Properties predicted by machine learning for known or invented materials (not calculations):

ML-r2SCAN+rVV10 run on V(110) on In2O3(0001) (corundum structure) (remark: this method failed a lab check) finished: work of interfacial separation per unit area = 3.1 J/m2
ML-r2SCAN+rVV10 run on Li(110) on Ta-terminated TaN(10−12) (tungsten carbide type) (remark: this method failed a lab check) finished: work of interfacial separation per unit area = 2.3 J/m2